Estimates, from a fitted model

Columns: ML-estimated Young's modulus [GPa]; ML-estimated modulus of rigidity [GPa]; ML-estimated Debye θ [kelvin]; ML-estimated highest Γ-point phonon frequency [cm⁻¹]
Ba0.92Ni4As3Sn9, 110, 42.0, 266, 225
Zr0.81Y0.19O1.926, 220, 85, 553, 769
ZrNbTaTiVC5, 460, 192, 674, 725
GdC0.9024N0.0376, 130, 53, 330, 737
Hf0.62Ta0.38C0.94, 500, 211, 560, 645
SrPr, 25, 10.2, 152, 99.3
Ta4ZrC4N, 470, 198, 555, 709
CsYbO2, 100, 38.1, 273, 508
Fe3Sb, 130, 46.3, 296, 261
Sr3Cr2O6, 170, 67, 447, 624
BaCd5P4, 74, 29.2, 253, 265
V0.33Fe0.198Co0.022Sb0.45 (P63/mmc), 120, 49.1, 292, 291
Pr7Ni3, 36, 12.9, 166, 158
CuLi2, 26, 10.8, 277, 390
Zn9B5C3 (P-62m), 190, 76, 475, 980
SN2, 14, 5.6, 209, 1767
Mo2V8O9N, 240, 92, 550, 678
Y5Mg5Mn12Fe4Ge6, 130, 53, 360, 325
Si0.04Ge0.96, 120, 50.0, 369, 378
NaCu, 24, 9.6, 208, 214
Fe2Pt3, 230, 89, 299, 236
LaF2, 90, 32.9, 312, 338
HfNbTaFeRuC5, 370, 151, 506, 764
Pd6Sn5, 110, 38.3, 237, 208